C18H36N8O8S2 in P-1 by ML-r²SCAN+rVV10 -> hole mass 11.4 m_e
face-centered cubic platinum, Co in dilute solid solution by ML-DFT-r2SCAN -> heat of solution from its element -0.65 eV
crystalline Rh/a-Al$_2$O$_3$ stack by ML-DFT-r2SCAN (remark: a learned potential made the glass) -> unrelaxed work of separation 1.20 J/m²
Mo1 Ta5 W6 in Immm by ML-DFT-r2SCAN -> plasma frequency 7.06 eV